Estimates from a network trained on simulations for known or invented materials (not simulated directly):

We ran an ML model of the study of a defect (r2SCAN+rVV10, against HSE06's band edges) on a carbon atom occupying a nitrogen lattice site (CN) in HfTiN2IBr (space group P2) (remark: further charges may be stable) and found that its formation energy of the defect with the Fermi level at mid-gap, under growth conditions that favour it is 1.93 eV.
We ran ML-r2SCAN+rVV10 on LaO(VO3) (space group Aem2) and found that its compression modulus is 108 GPa.